- amorphous Ge18In25S22Te35: ML-DFT-r2SCAN (remark: a learned potential made the glass) static dielectric constant 22.2
- amorphous HfScOxNy (Hf:Sc = 81:19, O:N = 50:50): ML-DFT-r2SCAN (remark: a learned potential made the glass) static dielectric constant 24.8
- amorphous Al0.78Li0.18Si0.04O1.34: ML-DFT-r2SCAN (remark: a learned potential made the glass) static dielectric constant 8.0
- amorphous Hf0.52Ti0.28Si0.13Zr0.07O2: ML-DFT-r2SCAN (remark: a learned potential made the glass) static dielectric constant 18.5
- amorphous Si0.54Ge0.25La0.12B0.09O1.895: ML-DFT-r2SCAN (remark: a learned potential made the glass) static dielectric constant 6.22
- amorphous Hf0.49Zr0.19Te0.17Al0.15O1.925: ML-DFT-r2SCAN (remark: a learned potential made the glass) static dielectric constant 17.7
- amorphous Ti0.36Si0.32Y0.32O1.84: ML-DFT-r2SCAN (remark: a learned potential made the glass) static dielectric constant 14.8
- amorphous Ti63Si19Zr18 oxide: ML-DFT-r2SCAN (remark: a learned potential made the glass) static dielectric constant 20.2